1. GaIr2Ge (P6_3/mmc): ML-DFT-r2SCAN bulk resistivity at room temperature 21.0 micro-ohm cm
2. Hf2Ga2CuAgSe8 (P2_1): ML-r²SCAN and r²SCAN+rVV10 low-frequency dielectric constant 12.8
3. Na2YAsO4 (P1), palladium-on-sodium substitution (Pd_Na): an ML model of the study of a defect (r²SCAN, against HSE06's band edges) (remark: further charges may be stable) defect formation energy at mid-gap under the most favorable growth conditions 1.62 eV
4. ZrHf8TiN12(0 1 0) slab (P2/m): ML-DFT-r2SCAN WF 2.63 eV